Surrogate-model predictions

crystal  space group  system  functional  remark  result
Cu2O  Pn-3m  vanadium migration by the interstitial mechanism, cuprite, charge +3  surrogate HSE06  -  migration barrier 0.83 eV
ZrSiO4  I41/amd  S interstitial in charge state +2, zircon-type  surrogate r2SCAN  -  migration enthalpy 1.43 eV
HfO2  P21/c  migration of interstitial titanium, monoclinic, charge +3  ML-estimated r2SCAN  -  diffusion barrier 2.61 eV
α-quartz SiO2  -  Ca on the Si sublattice adjacent to Sn at a site normally held by Si  surrogate HSE06  -  binding energy of the complex formed via Ca_Si(+2) + Sn_Si(0) → Ca_Si–Sn_Si(+2) 0.56 eV
InGaZnO4  P2/m  nearest-neighbor pair of Si in place of one In atom and B replacing an In atom, an ordered alloy  estimated HSE06  -  pair binding energy (B_In(+1) + Si_In(+1) → B_In–Si_In(+2)) 0.38 eV
β-Ga2O3  -  Cu interstitial immediately neighbouring In occupying one Ga site  estimated HSE06  -  binding energy for In_Ga(0) + Cu_i(-1) → In_Ga–Cu_i(-1) 0.26 eV
germanium  -  nearest-neighbor pair of In replacing a Ge atom and Au at a Ge site  ML-predicted HSE06  shallow levels aren't counted  transition level above valence band (0/-1) 0.16 eV
m-ZrO2  -  Cl_O-Cu_i pair  estimated HSE06  -  E_B (neutral) 1.08 eV
θ-Al2O3  -  Si occupying one Al site as a nearest neighbour of Zr at a site normally held by Al  ML-HSE06  -  binding energy of the complex formed via Si_Al(+1) + Zr_Al(-1) → Si_Al–Zr_Al(0) 1 eV
orthorhombic Si2N2O  -  first-neighbour pair formed by N substituting for Si and Te substituting for N  ML-HSE06  shallow levels aren't counted  transition level above valence band (0/-1) 3.83 eV
rutile SnO2  -  W substituting for Sn and one Cl atom in an interstitial position side by side  ML-HSE06  shallow levels aren't counted  energy of the +3/+2 transition above the valence band top 1.76 eV
β-SiC  -  H occupying one C site adjacent to B at a site normally held by Si  estimated HSE06  shallow levels aren't counted  thermodynamic 0/-1 level above the valence band 1.65 eV
wurtzite AlN  P63mc  interstitial Co next to interstitial H  estimated HSE06  shallow levels aren't counted  transition level below conduction band (+2/0) 2.97 eV
wurtzite GaN  -  nearest-neighbor pair of a sodium atom at an interstitial site and a manganese interstitial  estimated HSE06  shallow levels aren't counted  +2/+1 level relative to the VBM 1.9 eV
diamond  -  B_C-Co_C pair  ML-HSE06  shallow levels aren't counted  charge transition level (-1/-2) below the conduction band minimum 0.36 eV
B3 AlAs  -  single N atom replacing As paired with W occupying one Al site at nearest-neighbour distance  surrogate HSE06  -  binding energy of the complex formed via N_As(0) + W_Al(-1) → N_As–W_Al(-1) 0.78 eV
SiGe, ordered as zinc blende (the real alloy is random)  -  interstitial Cu immediately neighbouring a single Cu interstitial  surrogate HSE06  -  neutral-state association energy 1.06 eV
β-Si3N4  -  substitutional N on the Si site paired with the O_N substitutional defect at nearest-neighbour distance  ML-HSE06  shallow levels aren't counted  transition level above valence band (0/-1) 2.95 eV
bulk hexagonal BN  -  1NN complex of As substituting for B with substitutional Lu on the B site  estimated HSE06  -  reaction energy gain for As_B(0) + Lu_B(0) → As_B–Lu_B(0) 0.49 eV
CdTe  F-43m  B_i with charge 0, zinc-blende  ML-estimated r2SCAN  -  kinetic barrier to long-range diffusion 0.72 eV
Hf0.5Zr0.5O2 in hafnia's polar orthorhombic form, with Hf and Zr in alternate (001) planes  -  substitutional Al on the Zr site as a nearest neighbour of a single Ta atom replacing Zr  ML-predicted HSE06  shallow levels aren't counted  energy of the 0/-1 transition below the conduction band bottom 0.62 eV
quartz-type GeO2  -  complex of Nb replacing a Ge atom and P in place of one Ge atom  ML-predicted HSE06  shallow levels aren't counted  E(+2/+1) − E_VBM 3.78 eV
rock-salt MgO  -  oxygen interstitial beside carbon substituting for oxygen  surrogate HSE06  -  complex binding energy for total charge -1 1.42 eV
diamond cubic Si  Fd-3m  Cr interstitial with a single F interstitial as its nearest neighbour  ML-predicted HSE06  shallow levels aren't counted  transition level for +2/0 relative to the VBM 0.24 eV